Q: What does ML-RPBE give for Fr$_3$Os$_2$O$_8$(0001) surface (space group R$\bar{3}$m, #166)?
A: The H adsorption energy (RPBE) is -0.62 eV.